Compound, Symmetry, Functional, Remark, Result
"HfO2/crystalline TiYC2 interface, with 7 O/nm² at the interface", -, ML-r²SCAN, a learned potential made the glass, rigid work of separation 3.10 J m-2
Hf8Ge(0 1 0) surface, "C2/m, No. 12", ML-r²SCAN, -, work function Φ 3.95 eV